Estimated by a model fitted to DFT

* alpha-quartz SiO2 in P3221, one Br atom in place of a host O atom and Ca occupying one Si site on neighbouring sites: ML-HSE06 (remark: shallow levels aren't counted) E_C − ε(0/-1) 5.17 eV
* wurtzite GaN in P63mc, Hf on Ga's site next to Mo on Ga's site: ML-HSE06 (remark: shallow levels aren't counted) depth of the +4/+3 level below the CBM 2.9 eV
* monoclinic ZrO2, Ga on Zr's site next to Si on O's site: ML-HSE06 (remark: shallow levels aren't counted) ε(-2/-3) measured down from the conduction band edge 1.52 eV